Output of a DFT surrogate for possibly hypothetical materials

non-crystalline Si$_{0.57}$La$_{0.3}$Mg$_{0.13}$O$_{0.79}$N$_{0.62}$ by ML-r2SCAN+rVV10 (remark: a learned potential made the glass) => formation energy -2.39 eV per atom
a-Zr$_{72}$Cu$_{11}$As$_{17}$ (at.%) by ML-r2SCAN+rVV10 (remark: a learned potential made the glass) => formation energy -0.46 eV per atom
non-crystalline Zr$_{51}$Si$_{28}$N$_{21}$ (at.%, 2.661 g/cc) by ML-r2SCAN+rVV10 (remark: a learned potential made the glass) => formation energy -0.91 eV per atom
non-crystalline Bi$_{0.73}$Zr$_{0.27}$O$_{1.03}$N$_{0.4}$ by ML-r2SCAN+rVV10 (remark: a learned potential made the glass) => formation energy -1.67 eV per atom
non-crystalline ZnO–SnO$_2$–In$_2$O$_3$–GeO$_2$ (57.9 mol% ZnO, 24 mol% SnO$_2$, 9.3 mol% In$_2$O$_3$, 8.7 mol% GeO$_2$) by ML-r2SCAN+rVV10 (remark: a learned potential made the glass) => formation energy -1.68 eV per atom
amorphous Sn16Ge13Se37Te34 by ML-r2SCAN+rVV10 (remark: a learned potential made the glass) => formation energy -0.12 eV per atom
amorphous Ti55B32Al13 by ML-r2SCAN (remark: a learned potential made the glass) => formation energy -0.37 eV per atom
non-crystalline Al$_2$O$_3$–SiO$_2$–B$_2$O$_3$ (26.1 mol% Al$_2$O$_3$, 50.7 mol% SiO$_2$, 23.1 mol% B$_2$O$_3$) by ML-r2SCAN+rVV10 (remark: a learned potential made the glass) => formation energy -2.88 eV per atom